AlTiBrO6 (No. 149) was studied in ML-HSE06, where its static dielectric constant equals 33.8. Within ML-r²SCAN and r²SCAN+rVV10, Ba2TeSe (No. 166) is found to have a static dielectric constant of 11.6.